a-GeSiSeS (atomic ratio Ge:Si:Se:S = 26:27:15:32); ML-r²SCAN+D3 (remark: a learned potential made the glass); formation energy per atom (ΔE$_f$) -0.24 eV per atom
hexagonal Zr$_2$IrAg$_3$ in P6$_3$/mmc; ML-r²SCAN, from the Fermi surface; average Drude plasma frequency 3.52 eV